Machine-learning estimates, not calculations

## monoclinic HfO2, nitrogen in place of one oxygen atom paired with a Ni_Hf substitution
surrogate HSE06 results
binding energy of the complex formed via N_O(-1) + Ni_Hf(-2) → N_O–Ni_Hf(-3): -0.39 eV

## 4H-SiC, Cl_C-Cu_Si pair
ML-HSE06 results
remark: shallow levels aren't counted
transition level below conduction band (0/-1): 0.89 eV

## α-quartz SiO2, nearest-neighbor pair of a chromium atom at an interstitial site and tin in place of one silicon atom
estimated HSE06 results
binding energy (positive if they attract) (Sn_Si(0) + Cr_i(+2) → Sn_Si–Cr_i(+2)): 0.38 eV

## cubic Sc2O3, Ti on Sc's site next to a vacancy of O
estimated HSE06 results
remark: shallow levels aren't counted
0/-1 ionization level above the VBM: 4.9 eV

## bixbyite In2O3, complex of aluminum replacing an indium atom and beryllium at an indium site
ML-estimated HSE06 results
charge-conserving binding energy for Al_In(0) + Be_In(0) → Al_In–Be_In(0): 0.15 eV

## β-Ga2O3, V_Ga-Co_i pair
estimated HSE06 results
complex binding energy for total charge -2: 2.62 eV

## Y3Al5O12 (Ia-3d), vacancy-mediated Br diffusion, garnet, on O's site, paired with a vacancy of O, charge +1
ML-r2SCAN results
migration barrier: 3.47 eV

## SrTiO3, Ni interstitial in the +1 charge state, tetragonal
ML-HSE06 results
migration enthalpy: 1.63 eV

## hexagonal La2O3 (P-3m1), one I atom in place of a host O atom in the first coordination shell of an extra H atom between lattice sites
ML-HSE06 results
remark: shallow levels aren't counted
transition level below conduction band (+6/+4): 5.19 eV

## Hf0.5Zr0.5O2 in hafnia's polar orthorhombic form, with Hf and Zr in alternate (001) planes, Cd-on-Hf substitution adjacent to the Hf vacancy
estimated HSE06 results
binding energy (positive if they attract) (between neutral defects): 1.25 eV

## cubic BN, O substituting for N adjacent to Cr at an interstitial site
surrogate HSE06 results
binding energy (positive if they attract) (between neutral defects): 2.35 eV

## bulk 2H-MoS2, Zn in place of one Mo atom beside Te substituting for S
ML-estimated HSE06 results
remark: shallow levels aren't counted
thermodynamic charge transition level (0/-1) from the valence band: 0.4 eV

## diamond (C), Be occupying one C site with Be occupying one C site as its nearest neighbour
ML-predicted HSE06 results
remark: shallow levels aren't counted
+1/0 level, VBM-referenced: 0.2 eV

## monoclinic ZrO2, Be_Zr-Sr_Zr complex
ML-estimated HSE06 results
remark: shallow levels aren't counted
ε(0/-2) referenced to the valence band edge: 1.36 eV

## rutile SnO2, complex of La on the Sn site and substitutional Ta on the Sn sublattice
ML-estimated HSE06 results
remark: shallow levels aren't counted
(+2/+1) level measured from the valence band maximum: 0.02 eV

## zinc-blende ZnS (F-43m), nearest-neighbor pair of Sn substituting for Zn and Fe at a Zn site
ML-HSE06 results
remark: shallow levels aren't counted
+2/0 thermodynamic level (from VBM): 1.93 eV